Machine-learning estimates, not calculations

formula	theory	remark	ideal work of separation (W_sep) [J m-2]
film of hexagonal Re (10-10) on orthorhombic Mo2C (111)	ML-estimated r2SCAN+rVV10	-	4.73
film of W (110) (Pm-3n) on hexagonal LiNbO2 (0001)	ML-estimated r2SCAN+rVV10	this method failed a lab check: work of separation	1.3